Estimates, from a fitted model

# ML-estimated bulk modulus [GPa]; ML-estimated thermal conductivity [W m⁻¹ K⁻¹]; ML-estimated average volume per atom [Å³]
HgCl0.8Br1.2: 14.6, 0.472, 30.6
Sr2PI (No. 166): 31.5, 1.67, 34.5
nickel rhodite: 190, 7.5, 10.78
thallium(III) bromide: 12.7, 0.433, 33.8
GdCuO3 (Pnma): 157, 5.5, 11.32
EuFe2Sb1.8As0.2: 42.1, 2.16, 21.4
Se7I4: 12.4, 1.01, 33.2
Mg0.47Co0.53GeN2: 170, 10.8, 11.49
Gd5Zn3: 46.3, 8.5, 26.1
MgGeSe3 (No. 148): 42.6, 1.78, 23.9
NH4Sb4O6Br: 29.1, 1.09, 14.57
Co3Sb: 133, 13.3, 13.34
CaCr0.92H0.08O4 (No. 141): 85, 5.6, 13.78
YIrC2 (No. 38): 190, 14.2, 13.18
Al0.6Ir0.4: 202, 38.6, 14.61
K3Co2F8: 55, 2.48, 14.30
Na3La4V3Sn6O27: 104, 1.89, 13.45
VB4: 241, 54, 7.65
AlGaS2: 29.1, 5.9, 21.4
YSiO3F: 143, 5.5, 12.36
Ta0.8Nb0.2Al0.98: 166, 21.0, 16.49
Y2Rh4O9: 197, 7.6, 11.53
Ta0.35W0.65B: 335, 42.0, 10.51
GdZn0.93Ga0.07: 55, 11.7, 23.4
Li5P2BrO10: 58, 1.95, 11.30
Ca3IrO6: 121, 4.25, 12.99
Ca2SrN2 (No. 139): 69, 3.33, 19.11
ScIn6: 54, 42.9, 24.0
Ti2FeB: 180, 24.7, 12.12
Cd(GaH4)2: 10.2, 2.68, 14.12
Ba3Y4O9: 109, 1.93, 16.89
Co2PtSeS6: 85, 6.2, 16.51